Estimates, from a fitted model

Columns: ML-estimated fundamental gap [electron-volts]; ML-estimated formation enthalpy [eV/atom]; ML-estimated hardness [HV]; ML-estimated Young modulus [GPa]
Gd0.9Eu0.1H3O3, 5.56 -2.08 373 80
Cu$_{0.32}$Bi$_{2}$Se$_{1.5}$Te$_{1.5}$ (R$\bar{3}$m), 0.39 -0.26 105 44
Sr$_{2}$MnSi$_{2}$S$_{6}$O, 3.62 -1.72 276 57
ordered Cd$_{0.5}$Hg$_{1.5}$C$_{3}$S$_{3}$BrN$_{3}$, 3.40 0.11 127 18
Rh$_{2}$Se$_{3}$ (Pbcn), 0.54 -0.46 511 140
Be$_{1.8}$Zn$_{0.2}$SiO$_{4}$, 7.92 -3.08 1406 240
LaBaPO, 1.48 -2.42 418 78
Mg$_{2}$Ga$_{0.03}$Ge$_{0.97}$, 0.72 -0.36 510 100
Ba$_{0.49}$Mn$_{2.51}$P$_{2}$, 0.78 -0.78 569 130
ZnSnS$_{2}$, 1.88 -0.67 165 56
BaZn$_{0.97}$Cu$_{0.03}$GeSe$_{4}$, 2.35 -1.11 233 44
Ca$_{3}$Nd$_{2}$B$_{4}$O$_{12}$, 6.12 -3.30 689 120
Rb2AgBiBr6 (Fm-3m), 2.09 -1.22 67 22
Ga$_{2}$SiCaSe$_{6}$, 2.79 -1.02 417 53
Ga$_{2}$C$_{2}$O$_{7}$, 5.67 -1.82 603 130
H$_{2}$CCl$_{1.6}$Br$_{0.4}$, 5.86 -0.30 64 10
La$_{3}$SnCuS$_{7}$, 2.31 -1.77 402 75
Cr$_{0.9}$Ga$_{0.1}$GeS$_{3}$ (R$\bar{3}$), 1.41 -0.68 349 62
Ga$_{0.36}$Sb$_{1.64}$Te$_{0.015}$, 0.38 -0.07 198 60
NaNdIn4Se8, 1.70 -1.02 224 48
CsSbP2S6, 2.85 -0.60 142 24
Na9V3PtS6O8, 2.08 -1.71 220 41
La$_{0.94}$Pr$_{0.06}$OI, 4.70 -3.06 263 52
Cd0.2In2.4Ag0.396Li0.004Te4, 0.69 -0.38 146 36